All results below come from a machine-learned surrogate that estimates what the named method would give; none is a calculation or measurement. Some random noise has been added.

This section concerns the Au_i defect in the first coordination shell of one Sn atom in place of a host Si atom in Si (remark: all defects neutral), whose defect-defect binding energy in estimated HSE06 is about 0.1 eV.
For a system consisting of an interface between ScSi and Si(111) containing an extra Mo atom between lattice sites (remark: an idealized interface), the estimated r2SCAN dopant segregation energy is -2.0 eV.
Based on estimated r2SCAN, the energy of segregation (dopant at the optimal interface site minus dopant in the semiconductor) for the Sc interstitial located at the Si(001)/amorphous Al2Mg2O5 boundary (remark: an idealized interface; a learned potential made the glass) is estimated at -1.8 eV.
In the estimated HSE06 description of Pd at an interstitial site in the first coordination shell of Ba on the Ga sublattice in zinc-blende GaAs, the pair dissociation energy (energy needed to split the neutral pair into isolated neutral defects) is about 1.59 eV.
System: SiGe, ordered as zinc blende (the real alloy is random) containing substitutional Al on the Si site and the Ba_Si substitutional defect as nearest neighbours; functional: estimated HSE06; binding energy (energy released when two neutral defects form a neutral pair): 0.7 eV.
System: the NbIr/Si(001) interface with substitutional Sb (remark: an idealized interface); functional: estimated r2SCAN; interface segregation energy (lowest-energy interface site minus semiconductor bulk site): about -1.1 eV.
In this work, the solute segregation energy (energy with the dopant at its preferred interface site less that with it in the semiconductor) for W at an interstitial site at the Sn/Si(111) interface (remark: an idealized interface) at the estimated r2SCAN level is -0.99 eV.
The predicted segregation energy (final minus initial energy as the dopant leaves the semiconductor interior for the best interface site) for one Mn atom in an interstitial position where Fe3Si (D03) meets SiGe(110) (remark: an idealized interface), using estimated r2SCAN, is -3.0 eV.
Using estimated HSE06, we find that the neutral complex binding energy for the nearest-neighbour configuration of substitutional Mn on the Ge site and one In atom in place of a host Ge atom in germanium is about 0.3 eV.
Estimated r2SCAN interface segregation energy (referenced to the dopant inside the semiconductor, negative if the best interface site attracts it) for an extra H atom between lattice sites at the boundary between Ge(001) and a film of Bi (remark: an idealized interface): -0.4 eV.
We report the estimated HSE06 neutral-pair binding energy (positive when the pair is more stable than its separate neutral parts) for a single Ta atom replacing Zn in the first coordination shell of substitutional Zr on the Zn site in zinc-blende ZnTe as about 1.12 eV.
In the estimated HSE06 description of interstitial C and substitutional N on the O site side by side in ZnO (remark: all defects neutral), the defect-defect binding energy is 3.3 eV.
This section concerns a layer of Cu(111) on a substrate of Fe2P-type Pd2Si(0001) with an amount of H equivalent to 1/2 ML sandwiched between them (remark: this method has passed no lab check, and failed one on pairs that react), whose work of separation (relaxed separated slabs minus the joined interface, per unit area, with the impurity on its preferred side) in estimated r2SCAN+rVV10 is about 2.2 J/m².
If you need the pair dissociation energy (energy needed to split the neutral pair into isolated neutral defects) for the first-neighbour pair formed by substitutional Se on the Ge site and an interstitial B atom in Ge (Fd-3m), estimated HSE06 gives 2.2 eV.
Result for a single Fe interstitial and one P atom in place of a host O atom on neighbouring sites in SnO, estimated HSE06 level, pair binding strength (energy by which the neutral pair lies below its separate neutral constituents): 1.41 eV.
For a system consisting of the S-on-Ge substitution as a nearest neighbour of a single B atom replacing Ge in SiGe, ordered as zinc blende (the real alloy is random), the estimated HSE06 neutral-pair binding energy (positive when the pair is more stable than its separate neutral parts) is 1.2 eV.
The table lists the estimated HSE06 pair binding energy (neutral charge states, negative if unbound) for the nearest-neighbour pair of one Sn atom in place of a host Ga atom and one F atom in place of a host P atom in zinc-blende GaP as about 1.00 eV.
